Estimates, from a fitted model

Columns: ML-estimated band-gap energy [eV]; ML-estimated average atomic volume [Å³]; ML-estimated bulk modulus B [GPa]; ML-estimated Debye temperature Θ_D [K]; ML-estimated melting temperature [K]
AgIn0.99La0.01Se2 | 1.3, 27.3, 44, 170, 1200
HfEu3Li3F13 | 3.9, 13.10, 60, 330, 1200
NaSbPt2S6 | 1.4, 21.4, 36, 210, 1000
NiCONI0.0384Br0.0016 | 2.8, 12.41, 48, 380, 1100
KCl0.2Br0.8 | 7.2, 35.0, 16, 180, 990
Ga4Sb4HgSe | 0.52, 28.3, 56, 230, 950
ScVS2O8 | 2.8, 12.78, 36, 400, 1000
Y2Mn4O11 | 1.5, 10.95, 170, 570, 1900
Zn0.5Mg0.5WO4 [P2/c] | 4.0, 11.07, 160, 400, 1500
TbCr0.2V1.8BiO8 | 2.3, 13.85, 110, 360, 1600
H8C4Br4N | 3.5, 14.60, 10, 180, 350
GaH3NCl3 | 5.5, 17.68, 12, 210, 440
Mo3Na2P2Cl4O25 | 3.4, 14.45, 23, 290, 570
GdHfLiSe4 [Imma] | 1.6, 24.9, 52, 210, 1500
BeLa2O4 | 5.5, 13.23, 130, 420, 2100
NaYSe4O10 | 4.5, 15.35, 33, 280, 870
K3Tb4Sb3P6S24 | 2.5, 24.3, 28, 230, 1000
GaBiTe0.9W0.1O6 | 3.5, 12.74, 140, 390, 1400
K2CuAs2O7 | 2.8, 15.76, 39, 300, 1100
HgTe0.9Se0.1Br | 1.9, 32.0, 21, 120, 640
YGdTe3 | 0.72, 31.5, 49, 190, 1700
Cu3AgS2 | 1.4, 16.63, 68, 230, 1100
O0.923S0.077 | 3.7, 15.34, 7.2, 200, 190
tetragonal Zn0.15Cd0.85As2 [I4_122, tetragonal] | 1.0, 24.5, 46, 220, 890